Surrogate-model predictions

We ran ML-predicted r²SCAN+rVV10 on the rhombohedral NaNO3(10-11)/monoclinic HfZrO4(102) [ferroelectric hafnia (210)] interface and found that its work of separation is 0.9 J/m2.
When the tetragonal BaTiO3(110)/rhombohedral AgScO2(0001) interface is calculated with ML-predicted r²SCAN+rVV10, the work of separation is 1.3 J/m2.
When the cubic ScPt(110)/anti-K2NiF4-type Ca4Bi2O(001) interface is calculated with ML-predicted r²SCAN+rVV10 (remark: this method failed a lab check: work of separation), the work of separation is 1.3 J/m2.
We ran ML-predicted r²SCAN+rVV10 on a film of Au(001) on CoSi2(110) (remark: this method has passed no lab check, and failed one on pairs that react) and found that its work of separation is 2.7 J/m2.
When the cubic HoTl(111)/tetragonal Ta3B2(100) interface is calculated with ML-predicted r²SCAN+rVV10, the work of separation is 3.3 J/m2.
When the cubic ScAuSn(100)/monoclinic Ga2Se3(010) interface is calculated with ML-predicted r²SCAN+rVV10, the work of separation is 1.1 J/m2.
When the cubic ZrRu(111)/cubic NaCl(100) interface is calculated with ML-predicted r²SCAN+rVV10 (remark: this method failed a lab check: work of separation), the work of separation is 0.8 J/m2.
When the trigonal Ti3O(0001)/cubic SrMg(111) interface is calculated with ML-predicted r²SCAN+rVV10, the work of separation is 2.4 J/m2.
We ran ML-predicted r²SCAN+rVV10 on the L12 ScRh3(100)/cubic Ge(100) interface (remark: this method failed a lab check: work of separation) and found that its work of separation is 4.4 J/m2.
We ran ML-predicted r²SCAN+rVV10 on Fd-3m HfMo2(110) on P63/mmc Cd(0001) and found that its work of separation is 2.7 J/m2.
We ran ML-predicted r²SCAN+rVV10 on the face-centered cubic Pt(111)/hexagonal Sc5Ge3(10-10) interface and found that its work of separation is 4.9 J/m2.
When the cubic FeCo(110)/cubic Laves phase YPt2(110) interface is calculated with ML-predicted r²SCAN+rVV10, the work of separation is 3.4 J/m2.
When F-43m GaP(110) on P42/mnm MnF2(110) is calculated with ML-predicted r²SCAN+rVV10, the work of separation is 0.7 J/m2.
When the cubic ZrC(100)/cubic CsAu(110) interface is calculated with ML-predicted r²SCAN+rVV10 (remark: this method failed a lab check: work of separation), the work of separation is 0.7 J/m2.
When the hexagonal Co(0001)/orthorhombic Sr3Sn2O7(100) interface is calculated with ML-predicted r²SCAN+rVV10 (remark: this method failed a lab check: work of separation), the work of separation is 0.7 J/m2.
When a film of Ca(111) on NbC(110) is calculated with ML-predicted r²SCAN+rVV10 (remark: this method has passed no lab check, and failed one on pairs that react), the work of separation is 3.1 J/m2.
We ran ML-predicted r²SCAN+rVV10 on the NaCl-type NdSb(100)/hexagonal Si3N4(11-20) interface (remark: this method failed a lab check: work of separation) and found that its work of separation is 1.8 J/m2.
We ran ML-predicted r²SCAN+rVV10 on Pm-3m TiTc(111) on P-3m1 CaZn2P2(10-11) (remark: this method failed a lab check: work of separation) and found that its work of separation is 2.3 J/m2.
When the hexagonal Hf5Si3(10-10)/double perovskite Ca3WO6(010) interface is calculated with ML-predicted r²SCAN+rVV10 (remark: this method failed a lab check: work of separation), the work of separation is 2.9 J/m2.
We ran ML-predicted r²SCAN+rVV10 on P63/mmc Ti3Al(10-10) on Cmc21 Mg2PN3(100) (remark: this method failed a lab check: work of separation) and found that its work of separation is 2 J/m2.
We ran ML-predicted r²SCAN+rVV10 on a film of Ag(001) on Mo2N(101) (remark: this method has passed no lab check, and failed one on pairs that react) and found that its work of separation is 2.1 J/m2.
When the cubic Sc4C3(100)/cubic In2O3(100) interface is calculated with ML-predicted r²SCAN+rVV10, the work of separation is 3.5 J/m2.
When the orthorhombic Y3Ge4(001)/rhombohedral NiS(11-20) interface is calculated with ML-predicted r²SCAN+rVV10, the work of separation is 2.1 J/m2.
When the bct In(101)/SiO2(100) (I-42d) interface is calculated with ML-predicted r²SCAN+rVV10 (remark: this method failed a lab check: work of separation), the work of separation is 1.4 J/m2.
When the tetragonal Mo2N(001)/hcp Er(0001) interface is calculated with ML-predicted r²SCAN+rVV10, the work of separation is 3.5 J/m2.
We ran ML-predicted r²SCAN+rVV10 on Fm-3m Ca(110) on Cmce BaSiN2(010) (remark: this method failed a lab check: work of separation) and found that its work of separation is 0.5 J/m2.
When the cubic TiN(100)/tetragonal PbF4(001) interface is calculated with ML-predicted r²SCAN+rVV10 (remark: this method failed a lab check: work of separation), the work of separation is 2.7 J/m2.
When the NaCl-type PaAs(100)/orthorhombic CoB(210) interface is calculated with ML-predicted r²SCAN+rVV10, the work of separation is 2.7 J/m2.
When R-3c Ni3C(10-14) on I-43d Th3Sb4(110) is calculated with ML-predicted r²SCAN+rVV10 (remark: this method failed a lab check: work of separation), the work of separation is 3.3 J/m2.
When P63/mmc Co(0001) on Pm-3m PrCd(111) is calculated with ML-predicted r²SCAN+rVV10, the work of separation is 2.9 J/m2.
When the cubic AlAs(110)/cubic CdS(100) interface is calculated with ML-predicted r²SCAN+rVV10, the work of separation is 1.2 J/m2.
We ran ML-predicted r²SCAN+rVV10 on C2/m Ni3Sn4(001) on Fm-3m Ca(100) and found that its work of separation is 1.8 J/m2.